* Sr2Rh2Ga3 (C2/m, No. 12): ML-r2SCAN DOS(E_F) 0.41 per eV per atom